## interface between RuAl and InAs(001)
ML-r2SCAN with HSE06 band edges results
remark: this method failed a lab check
E_c − E_F at the interface: -0.33 eV